A fitted model's guesses for known or invented materials (not first-principles results):

When Au3CoNi11Rh3 (space group Cmcm, No. 63) is calculated with ML-r2SCAN meta-GGA, the plasma energy is 4.61 eV.

We ran ML-r2SCAN meta-GGA on As3Mn3Ni2Rh (space group Amm2, No. 38) and found that its plasma energy is 2.38 eV.

When Co13Ni3 (space group Amm2) is calculated with ML-r2SCAN meta-GGA, the plasma energy is 6.38 eV.

When Ag2BaSc2 (space group I4/mmm, No. 139) is calculated with ML-r2SCAN meta-GGA, the plasma energy is 2.83 eV.

We ran ML-r2SCAN meta-GGA on CHf2Ta (space group P-1, No. 2) and found that its plasma energy is 3.29 eV.

We ran ML-r2SCAN meta-GGA on ThYGa2 (space group Amm2) and found that its plasma energy is 2.86 eV.

When Mn4Nb3W (space group Pmmm, No. 47) is calculated with ML-r2SCAN meta-GGA, the plasma energy is 4.95 eV.

We ran ML-r2SCAN meta-GGA on AlNi6Si (space group Pmmm, No. 47) and found that its plasma energy is 2.96 eV.

When Ga3GdGeNi (space group I4mm, No. 107) is calculated with ML-r2SCAN meta-GGA, the plasma energy is 3.64 eV.

When Cu2Ga4Y3 (space group C2/m, No. 12) is calculated with ML-r2SCAN meta-GGA, the plasma energy is 3.51 eV.

We ran ML-r2SCAN meta-GGA on Ta6W (space group R-3) and found that its plasma energy ħω_p (r2SCAN) is 6.94 eV.

We ran ML-r2SCAN meta-GGA on Y7Pd2Rh2 (space group Imm2) and found that its plasma energy is 1.94 eV.

When As2FeMnSr (space group I-4m2, No. 119) is calculated with ML-r2SCAN meta-GGA, the plasma energy is 0.67 eV.

When Ba25Ga3Pt2Si10 (space group P4/mbm, No. 127) is calculated with ML-r2SCAN meta-GGA, the plasma energy ħω_p (r2SCAN) is 1.06 eV.

We ran ML-r2SCAN meta-GGA on Ba2Mg14Zn21Ir3Au8 (space group Cm) and found that its plasma energy is 3.57 eV.

When Al2CCoFeGe2 (space group Cm, No. 8) is calculated with ML-r2SCAN meta-GGA, the plasma energy is 2.78 eV.

We ran ML-r2SCAN meta-GGA on Cu5Hg2Pd2 (space group Cmmm, No. 65) and found that its plasma energy is 6.16 eV.

We ran ML-r2SCAN meta-GGA on Hf2Co3Pt3 (space group Pmmm) and found that its plasma energy is 3.31 eV.

We ran ML-r2SCAN meta-GGA on AgCu3Zn2 (space group C2/m, No. 12) and found that its plasma energy is 8.05 eV.

We ran ML-r2SCAN, from the Fermi surface on Al2Au5Ca2 (space group P4/mmm, No. 123) and found that its mean plasma energy ħω_p is 5.81 eV.

When Ca3Bi11Se7S3 (space group C2/m) is calculated with ML-r2SCAN+rVV10, the plasma energy is 2.85 eV.

We ran ML-r2SCAN meta-GGA on HfIn8Pd4ScY4 (space group P3m1, No. 156) and found that its plasma energy is 2.70 eV.

We ran ML-r2SCAN meta-GGA on AuGa3Y2 (space group Cm, No. 8) and found that its plasma energy is 3.50 eV.

When AsLa2Si (space group Cmcm, No. 63) is calculated with ML-r2SCAN meta-GGA, the plasma energy is 2.30 eV.

When Co5GeV2 (space group Pbam) is calculated with ML-r2SCAN meta-GGA, the plasma energy is 2.06 eV.

We ran ML-r2SCAN meta-GGA on AlIrPdPtY4 (space group Cc, No. 9) and found that its plasma energy is 2.66 eV.

When Al4Cu (space group I4/m, No. 87) is calculated with ML-r2SCAN meta-GGA, the plasma energy is 9.33 eV.

When Cu4Ge3PdSr2 (space group Pm, No. 6) is calculated with ML-r2SCAN meta-GGA, the plasma energy is 4.20 eV.

We ran ML-r2SCAN meta-GGA on BaIn4LaSr2 (space group R-3m, No. 166) and found that its plasma energy is 3.83 eV.

When Ba3Pt4Zn2In2 (space group P-3m1) is calculated with ML-r2SCAN meta-GGA, the plasma energy is 3.64 eV.

We ran ML-r2SCAN meta-GGA on MnRbSc2 (space group P4/mmm, No. 123) and found that its plasma energy is 2.54 eV.

We ran ML-r2SCAN meta-GGA on Fe4Ni15Ge (space group I41) and found that its plasma energy is 4.63 eV.